Compound	Space group	Method	Remark	Result
AlCo on top of a-ZrO2	-	ML-DFT-r2SCAN	a learned potential made the glass; this method failed a lab check	effective workfunction Φ_eff 3.88 eV
Al10Ti2O19	Cmc21	ML-DFT-r2SCAN	-	ε_s 10.6
cubic Nb(100) on top of cubic Lu2O3(100)	-	ML-r²SCAN+rVV10	this method failed a lab check	work of separation (WoS) 2.03 J/m^2
(010)-oriented Be1 Cs1 La1 Te3 surface	Cmcm	ML-DFT-r2SCAN	-	surface energy γ 0.16 J/m^2